Machine-learning estimates, not calculations

cubic BN(110) deposited on rhombohedral IrF3(01-12) / surrogate r2SCAN+rVV10 / work of separation 1.54 J/m2
Ir(111)/fluorite-type CdF2(111) interface / surrogate r2SCAN+rVV10 (remark: this method failed a lab check: a work of adhesion's change between two substrates) / work of separation 0.8 J/m2
monoclinic Pd5B2(100) deposited on monoclinic Lu2WO6(101) / surrogate r2SCAN+rVV10 (remark: this method failed a lab check: work of separation) / work of separation 1.42 J/m2
cubic NaI(100) deposited on cubic PbTiO3(100) / surrogate r2SCAN+rVV10 / work of separation 0.44 J/m2
Cmcm YSi(001) on P6/mmm YGa2(10-11) / surrogate r2SCAN+rVV10 / work of separation 2.51 J/m2
P63/mmc Ru(0001) on Pm-3m NdCd(111) / surrogate r2SCAN+rVV10 / work of separation 3.5 J/m2
cubic HfMo2(111) deposited on trigonal SrMg2Sb2(0001) / surrogate r2SCAN+rVV10 (remark: this method failed a lab check: work of separation) / work of separation 2.48 J/m2
orthorhombic YF3(010) deposited on cubic ZnSe2(100) / surrogate r2SCAN+rVV10 / work of separation 0.25 J/m2